Surrogate-model predictions for known or invented materials (not simulated directly).

ML-r2SCAN meta-GGA run on RbGd3F10 (P63mc) finished: distance to the next valence band of its spin = 0.00 eV